| formula | space group | system | functional | ΔH_sol (elemental solute reference) [eV] |
|---|---|---|---|---|
| W | No. 229 | dilute Mo impurity | ML-r²SCAN | -0.1 |
| body-centered cubic Nb | - | dilute Ag impurity | ML-r²SCAN | 0.7 |